Estimates, from a fitted model

Columns: ML-estimated volume per atom [Å³]; ML-estimated room-temperature thermal conductivity [W/(cm K)]
Cu2 Mn1 N3 Sr1: 13.4 0.0277
Y4PdO7: 13.3 0.0426
C2 Ca1 Cs1 O6 P1: 15.0 0.0174
Ba3 Fe4 O12 Rb3 Tl3: 18.8 0.0147
K$_2$CrCl$_4$ (potassium tetrachlorochromate(II)): 28 0.0112
Al1 Ge2 Sc2: 18.2 0.195
orthorhombic NaBa$_{0.1}$Ca$_{0.9}$BeSi$_2$O$_6$F (#19): 11.7 0.0203
Dy1 S8 Se2 V1: 24 0.0123
H$_5$C$_7$SeO$_2$F: 11.3 0.0194
orthorhombic Mo$_2$O$_{0.9}$N$_{0.1}$ (#60): 12.6 0.120
Mg2SnGeP4: 23 0.089
Ba3 Cu3 Ge3 O15 Yb2: 13.7 0.0289
monoclinic Cl7 Ga1 Se1 (#7): 29 0.0093
KP4In3H2O16: 12.3 0.0232
Na3 Nb1 S4: 23 0.0123
Pr2Sn5Ru3: 22 0.0399
Ga1 Gd1 Tm1: 26 0.073
Al2 Cr3 Dy3 Si1: 19.3 0.0284
Ca1 Dy1 Fe7 O17 Pb3: 11.9 0.0278
Ba2 Cu1 Fe1 O3 S1: 17.0 0.0263
C1 K3 La1 Mo1 O7: 15.9 0.0149
N9 Nd1 Si6: 11.4 0.086
B6 Cu3 Ni20: 9.7 0.389
Cl7 I1 Sb12 Se15: 28 0.0068